# Properties predicted by machine learning

With ML-HSE06 + SOC, we obtain for GaAs/In0.5Al0.5As0.3125P0.6875 on In0.125Ga0.875As(001) (remark: this method failed a lab check) an electron barrier from the first layer into the second of 0.32 eV.

With ML-HSE06 + SOC, we obtain for In0.25Al0.75As/AlSb on GaSb(001) (remark: this method failed a lab check) an electron barrier from the first layer into the second of 0.57 eV.

Calculations on the GaAsSb (68.75% Sb)/AlAsP (18.75% P) interface, coherently strained to (001)-oriented GaAs with ML-HSE06 + SOC (remark: this method failed a lab check) yield an electron barrier from the first layer into the second of -0.21 eV.

Calculations on In0.5Ga0.5As/In0.375Ga0.625As on InAs0.375P0.625(001) with ML-HSE06 + SOC (remark: this method failed a lab check) yield an electron barrier from the first layer into the second of -0.01 eV.

Calculations on the GaAsP (62.5% P)/indium phosphide interface, coherently strained to (110)-oriented InP with ML-HSE06 + SOC (remark: this method failed a lab check) yield an electron barrier from the first layer into the second of 0.09 eV.

With ML-HSE06 + SOC, we obtain for the AlAsSb (93.75% Sb)/InAsP (87.5% P) interface, coherently strained to (001)-oriented Al0.0625Ga0.9375Sb (remark: this method failed a lab check) an electron barrier from the first layer into the second of -1.02 eV.

With ML-HSE06 + SOC, we obtain for the InAsSb (12.5% Sb)/In0.6875Al0.3125As0.6875P0.3125 interface, coherently strained to (110)-oriented Al0.375Ga0.625Sb (remark: this method failed a lab check) an electron barrier from the first layer into the second of 0.28 eV.

With ML-HSE06 + SOC, we obtain for Si0.59375Ge0.28125Sn0.125/Si0.90625Sn0.09375 on Si0.25Ge0.75(001) (remark: this method failed a lab check) an electron barrier from the first layer into the second of -0.29 eV.

With ML-HSE06 + SOC, we obtain for the AlGaP (75% Al)/aluminum arsenide interface, coherently strained to (110)-oriented GaSb (remark: this method failed a lab check) an electron barrier from the first layer into the second of 0.37 eV.

Calculations on the GaAsSb (75% Sb)/InGaAs (25% In) interface, coherently strained to (001)-oriented GaAs with ML-HSE06 + SOC (remark: this method failed a lab check) yield an electron barrier from the first layer into the second of -0.43 eV.

Calculations on the InAlP (75% In)/In0.625Ga0.375As0.75P0.25 interface, coherently strained to (001)-oriented Si0.15625Ge0.84375 with ML-HSE06 + SOC (remark: this method failed a lab check) yield an electron barrier from the first layer into the second of -0.54 eV.

Calculations on the SiGe (87.5% Ge)/GaAsSb (18.75% Sb) interface, coherently strained to (001)-oriented Al0.9375Ga0.0625As with ML-HSE06 + SOC (remark: this method failed a lab check) yield an electron barrier from the first layer into the second of -0.04 eV.

Calculations on the ZnCdSe (43.75% Zn)/MgSeTe (25% Te) interface, coherently strained to (001)-oriented Zn0.25Cd0.75Se with ML-HSE06 + SOC (remark: this method failed a lab check) yield an electron barrier from the first layer into the second of 1.03 eV.

Calculations on the In0.125Ga0.875As0.375Sb0.625/Al0.5Ga0.5As0.25P0.75 interface, coherently strained to (110)-oriented GaAs with ML-HSE06 + SOC (remark: this method failed a lab check) yield an electron barrier from the first layer into the second of 0.25 eV.

With ML-HSE06 + SOC, we obtain for the InGaSb (25% In)/In0.5625Ga0.4375As0.5Sb0.5 interface, coherently strained to (001)-oriented GaSb (remark: this method failed a lab check) an electron barrier from the first layer into the second of -0.43 eV.

With ML-HSE06 + SOC, we obtain for the InGaAs (56.25% In)/In0.375Ga0.625As0.5625Sb0.4375 interface, coherently strained to (001)-oriented GaSb (remark: this method failed a lab check) an electron barrier from the first layer into the second of 0.26 eV.

With ML-HSE06 + SOC, we obtain for the gallium arsenide/ZnCdS (31.25% Zn) interface, coherently strained to (001)-oriented GaAs (remark: this method failed a lab check) an electron barrier from the first layer into the second of -0.38 eV.

Calculations on the Zn0.75Cd0.25S0.5Te0.5/In0.375Al0.625As0.9375P0.0625 interface, coherently strained to (110)-oriented AlAs0.8125Sb0.1875 with ML-HSE06 + SOC (remark: this method failed a lab check) yield an electron barrier from the first layer into the second of 0.12 eV.

With ML-HSE06 + SOC, we obtain for the InAlAs (31.25% In)/In0.875Ga0.125As0.6875P0.3125 interface, coherently strained to (001)-oriented AlP (remark: this method failed a lab check) an electron barrier from the first layer into the second of -0.40 eV.

Calculations on the AlGaSb (62.5% Al)/In0.125Al0.875As0.125Sb0.875 interface, coherently strained to (001)-oriented GaSb with ML-HSE06 + SOC (remark: this method failed a lab check) yield an electron barrier from the first layer into the second of -0.01 eV.

With ML-HSE06 + SOC, we obtain for the Si0.8125Ge0.0625Sn0.125/InAlP (25% In) interface, coherently strained to (001)-oriented GaAs (remark: this method failed a lab check) an electron barrier from the first layer into the second of 0.15 eV.

Calculations on the AlGaP (12.5% Al)/gallium phosphide interface, coherently strained to (001)-oriented GaAs with ML-HSE06 + SOC (remark: this method failed a lab check) yield an electron barrier from the first layer into the second of 0.01 eV.

With ML-HSE06 + SOC, we obtain for the Al0.8125Ga0.1875As0.125P0.875/aluminum phosphide interface, coherently strained to (110)-oriented GaP (remark: this method failed a lab check) an electron barrier from the first layer into the second of -0.10 eV.

With ML-HSE06 + SOC, we obtain for AlSb/In0.1875Al0.8125As0.1875Sb0.8125 on InAs(001) (remark: this method failed a lab check) an electron barrier from the first layer into the second of 0.01 eV.